Properties predicted by machine learning for possibly hypothetical materials (not calculations):

We ran ML-HSE06 + spin-orbit coupling on the In0.125Al0.8125Ga0.0625As0.0625P0.9375/In0.0625Al0.625Ga0.3125As interface grown on InP(001) (remark: this method failed a lab check) and found that its valence band lineup (In0.125Al0.8125Ga0.0625As0.0625P0.9375 measured from In0.0625Al0.625Ga0.3125As) is -0.33 eV.
When the Hg0.6875Zn0.1875Cd0.125S0.1875Te0.8125/CdTe interface grown on Zn0.5625Cd0.4375Te(110) is calculated with ML-HSE06 + spin-orbit coupling (remark: this method failed a lab check), the valence band lineup (Hg0.6875Zn0.1875Cd0.125S0.1875Te0.8125 measured from CdTe) is 0.07 eV.
We ran ML-HSE06 + spin-orbit coupling on InP/In0.3125Ga0.6875As on In0.1875Al0.8125As(001) (remark: this method failed a lab check) and found that its valence band lineup (InP measured from In0.3125Ga0.6875As) is -0.40 eV.
We ran ML-HSE06 + spin-orbit coupling on the Cd0.6875Mg0.3125S0.75Se0.25/Al0.8125Ga0.1875As0.625Sb0.375 interface grown on In0.375Al0.625As(001) (remark: this method failed a lab check) and found that its valence band lineup (Cd0.6875Mg0.3125S0.75Se0.25 measured from Al0.8125Ga0.1875As0.625Sb0.375) is -1.64 eV.
We ran ML-HSE06 + spin-orbit coupling on the AlN/InxAl1−xN (x = 0.25) interface grown on AlN(10−10) (remark: this method failed a lab check) and found that its valence band lineup (AlN measured from In0.25Al0.75N) is -0.67 eV.
When Al0.625Ga0.375As0.875P0.125/In0.0625Ga0.9375As on GaAs(001) is calculated with ML-HSE06 + spin-orbit coupling (remark: this method failed a lab check), the valence band lineup (Al0.625Ga0.375As0.875P0.125 measured from In0.0625Ga0.9375As) is -0.44 eV.
When In0.0625Ga0.9375As0.5625Sb0.4375/GaAs0.9375Sb0.0625 on GaAs(001) is calculated with ML-HSE06 + spin-orbit coupling (remark: this method failed a lab check), the valence band lineup (In0.0625Ga0.9375As0.5625Sb0.4375 measured from GaAs0.9375Sb0.0625) is 0.51 eV.
When Hg0.5Cd0.3125Mg0.1875Se/In0.25Al0.4375Ga0.3125Sb on In0.625Ga0.375Sb(001) is calculated with ML-HSE06 + spin-orbit coupling (remark: this method failed a lab check), the valence band lineup (Hg0.5Cd0.3125Mg0.1875Se measured from In0.25Al0.4375Ga0.3125Sb) is -0.81 eV.
When the AlAs1−xSbx (x = 0.3125)/GaAs1−xSbx (x = 0.3125) interface grown on GaAs(110) is calculated with ML-HSE06 + spin-orbit coupling (remark: this method failed a lab check), the valence band lineup (AlAs0.6875Sb0.3125 measured from GaAs0.6875Sb0.3125) is -0.46 eV.
We ran ML-HSE06 + spin-orbit coupling on the Si1−xGex (x = 0.40625)/Si interface grown on Si0.875Ge0.125(110) (remark: this method failed a lab check) and found that its valence band lineup (Si0.59375Ge0.40625 measured from Si) is 0.39 eV.
We ran ML-HSE06 + spin-orbit coupling on Al0.75Ga0.25Sb/Al0.625Ga0.375As0.1875Sb0.8125 on GaAs(001) (remark: this method failed a lab check) and found that its valence band lineup (Al0.75Ga0.25Sb measured from Al0.625Ga0.375As0.1875Sb0.8125) is 0.11 eV.
We ran ML-HSE06 + spin-orbit coupling on the AlAs1−xPx (x = 0.4375)/AlxGa1−xAs (x = 0.3125) interface grown on GaAs(001) (remark: this method failed a lab check) and found that its valence band lineup (AlAs0.5625P0.4375 measured from Al0.3125Ga0.6875As) is -0.56 eV.
We ran ML-HSE06 + spin-orbit coupling on the InxAl1−xP (x = 0.0625)/GaAs1−xPx (x = 0.4375) interface grown on GaAs(001) (remark: this method failed a lab check) and found that its valence band lineup (In0.0625Al0.9375P measured from GaAs0.5625P0.4375) is -0.75 eV.
When the InxGa1−xAs (x = 0.5625)/In0.0625Ga0.9375As0.75Sb0.25 interface grown on InP(001) is calculated with ML-HSE06 + spin-orbit coupling (remark: this method failed a lab check), the valence band lineup (In0.5625Ga0.4375As measured from In0.0625Ga0.9375As0.75Sb0.25) is -0.28 eV.
We ran ML-HSE06 + spin-orbit coupling on In0.375Al0.3125Ga0.3125Sb/AlSb on GaSb(001) (remark: this method failed a lab check) and found that its valence band lineup (In0.375Al0.3125Ga0.3125Sb measured from AlSb) is 0.43 eV.
We ran ML-HSE06 + spin-orbit coupling on the AlxGa1−xSb (x = 0.5625)/HgxZn1−xTe (x = 0.5) interface grown on In0.6Ga0.4As(001) (remark: this method failed a lab check) and found that its valence band lineup (Al0.5625Ga0.4375Sb measured from Hg0.5Zn0.5Te) is 0.12 eV.